Surrogate-model predictions

[estimated r²SCAN+rVV10] FePt(001)/Ir2Si(001) stack: work of separation = 4.27 J/m²
[estimated r²SCAN+rVV10] I4/mmm WSi2(110) on Pm-3m YbIn(111): work of separation = 2.45 J/m²